Estimates, from a fitted model

Columns: ML-estimated band gap [electron volts]; ML-estimated Debye temperature [kelvins]; ML-estimated thermal conductivity [W/(m K)]; ML-estimated T_m [kelvins]
Ge0.97Si0.03O2: 4.91 440 16.5 1357
NaBi0.9Sb0.1Se2 (Fm-3m, No. 225): 0.59 200 0.64 1092
Cd12Si17(B4O29)2: 5.35 530 2.95 1570
Li2.1As0.2Se0.8: 2.84 410 3.40 1430
Ba2Zn0.15Hg0.05B2S5.2: 3.30 230 0.99 1195
ZnFeW3O8: 1.24 390 3.96 1590
SrEuGeSe4: 2.04 200 1.01 1295
Sr0.95Ba0.05SiO3: 6.86 480 2.17 1870
Hf0.39Ti0.61Se2: 0.24 210 2.84 1443
Ba0.95Ti0.995Cu0.005O3: 3.20 420 4.18 1912
Yb2Te3 (Fddd, No. 70): 0.94 170 1.18 1591
RbCdI0.75Cl2.25: 3.95 160 0.492 701
Ag2AsSbSe5: 1.06 160 0.347 747
Hg3S1.84O0.16I2: 2.15 110 0.334 707
Sr3Li3MgZn2P5: 1.81 400 2.62 1504
Ba3Ag1.95Na0.05Sn2S8: 2.26 230 0.63 1267